- Cr₂Pa₇Si₂₂ in C2/m, #12: ML-r²SCAN (remark: without LO-TO splitting) top optical phonon 426 cm⁻¹
- AgP₂F₁₂ in P1̄, #2: ML-r2SCAN+rVV10 (remark: without LO-TO splitting) top optical phonon 930 cm⁻¹
- Pb₇Sn₃Ti₂O₂₂ in C2, #5: ML-PBEsol (remark: without LO-TO splitting) top optical phonon 708 cm⁻¹
- Ge₃Se₄ in P321, #150: ML-r2SCAN+rVV10 (remark: without LO-TO splitting) top optical phonon 264 cm⁻¹
- Mo₄NbO₁₃ in Pm3̄m, #221: ML-PBEsol+U (remark: without LO-TO splitting) top optical phonon 868 cm⁻¹
- LaSr₃H₉ in P4/mmm, #123: ML-r²SCAN (remark: without LO-TO splitting) top optical phonon 1210 cm⁻¹
- VInAsO₆ in P3̄1c, #163: ML-r2SCAN+U (remark: without LO-TO splitting) top optical phonon 750 cm⁻¹
- barium disulfide in P2₁/c, #14: ML-r2SCAN+rVV10 (remark: without LO-TO splitting) top optical phonon 484 cm⁻¹
- Bi₂Sr₃S₆ in R3̄m, #166: ML-r2SCAN+rVV10 (remark: without LO-TO splitting) top optical phonon 282 cm⁻¹
- Ga₅Zn₃Si₆Ge₃N₁₉ in R3̄, #148: ML-r²SCAN (remark: without LO-TO splitting) top optical phonon 960 cm⁻¹
- RuNd₇Ca₇Li₈F₄₈ in P1̄, #2: ML-r²SCAN (remark: without LO-TO splitting) top optical phonon 572 cm⁻¹
- MnMg₂Ca₉Se₁₂ in F4̄3m, #216: ML-r²SCAN (remark: without LO-TO splitting) top optical phonon 263 cm⁻¹
- SeP₂MoN₆ in P2₁/m, #11: ML-r2SCAN+U (remark: without LO-TO splitting) top optical phonon 1354 cm⁻¹
- Y₄Lu₆Te₁₅ in I4̄3m, #217: ML-r2SCAN+rVV10 (remark: without LO-TO splitting) top optical phonon 171 cm⁻¹
- La₃Ba₂Si₃O₁₂Cl in P6₃/m, #176: ML-r²SCAN (remark: without LO-TO splitting) top optical phonon 995 cm⁻¹
- SnGa₂ZnP₄ in Pmn2₁, #31: ML-HSEsol (remark: without LO-TO splitting) top optical phonon 390 cm⁻¹